Learned estimates of DFT results for known or invented materials (not calculations):

La10NpSc2Bi8O33 (P-1) / ML-r2SCAN / hole Frohlich coupling 5.8
MnCoPdAu (F-43m) / ML-r2SCAN / spin polarisation at Fermi level -26 %